According to ML-r2SCAN+rVV10 with HSE06 band edges, Cu3Au (111) on WO3 (−101) has an electron barrier of 0.03 eV.
According to ML-HSE06 + SOC, the junction between GaSb and SiGe (25% Ge) on In0.3125Al0.6875As(110) (remark: this method failed a lab check) has a hole barrier from the first layer into the second of 0.79 eV.
According to ML-r²SCAN, Na2HgO2 (P43212) has an electron effective mass of 1.09 electron masses.
At the ML-r2SCAN+U and HSE06 level, Li2SnO2 (No. 164) shows an electronic permittivity of 4.87.
According to ML-r2SCAN+rVV10, Li (110) on TaN-terminated ε-TaN-structured TaN (0001) (remark: this method failed a lab check) has a work of separation of 3.04 J/m².
According to ML-HSE06, the (100) surface of C5H6N3LiO7 (P21/m) (from the bulk band edges) has an ionization energy of 7.17 eV.
At the ML-r2SCAN+rVV10 level, amorphous Si77La13P10 oxide (remark: a learned potential made the glass) shows a Young's modulus of 61 GPa.
According to ML-r²SCAN, glassy Si0.59Sc0.41O1.05N0.5 (remark: a learned potential made the glass) has a formation energy of -2.57 eV/atom.
According to ML-r2SCAN and r2SCAN+rVV10, SrBi2Te4 (No. 19) has a static dielectric constant of 42.7.
According to ML-r2SCAN+rVV10, Sb2S3 (100) (Pnma) on a CuAl2 (110) (I4/mcm) substrate (remark: this method failed a lab check) has a work of separation of 0.95 J/m².
According to ML-r2SCAN with hybrid band edges, amorphous B0.6Tm0.4O1.5 on InGaAs2 (remark: a learned potential made the glass; this method failed a lab check; 4f levels left out) has an electron barrier of 3.88 eV.
According to ML-r2SCAN with HSE06 band edges, nitrogen on the oxygen site in Sr2CoTaO6 (No. 225) (in the growth that favours it most) (remark: further charges may be stable) has a formation energy with Fermi level in mid gap of 3.22 eV.
At the ML-r2SCAN+rVV10 with HSE06 band edges level, Pnnm RuP2(001) on Pnma LaScO3(111) shows a valence offset (film less substrate) of 2.83 eV.
At the ML-r²SCAN level, a (10-10)-oriented FeMo3P4 surface (No. 146) shows a work function of 4.87 eV.
According to ML-r2SCAN+rVV10 with HSE06 band edges, AlP (110) (F-43m) covered by Mo5Si3 (101) (I4/mcm) (remark: this method failed a lab check) has an electron barrier of 0.64 eV.
According to ML-r²SCAN, Li3CuS8 (No. 14) has an estimated band gap of 0.37 eV.